Estimates for ideal, clean interfaces

| crystal | method | remark | work of separation [J m⁻²] |
|---|---|---|---|
| P63/mmc Hf(0001) on R-3m RbHoO2(10-14) | ML-predicted r²SCAN+rVV10 | this method failed a lab check: work of separation | 1.64 |
| hexagonal Cd (0001) deposited on orthorhombic Ca₂Ge (011) | ML-predicted r²SCAN+rVV10 | this method failed a lab check: work of separation | 1.14 |